Estimated by a model fitted to DFT

Calculations on the C_i-Li_i complex in monoclinic HfO2 with ML-HSE06 yield a stabilization energy of the pair in C_i(-3) + Li_i(0) → C_i–Li_i(-3) of 1.5 eV.

Calculations on Te on C's site next to a vacancy of C in 4H-SiC (P63mc) with ML-HSE06 yield a binding energy (positive if they attract) (Te_C(0) + v_C(-1) → Te_C–v_C(-1)) of 2.98 eV.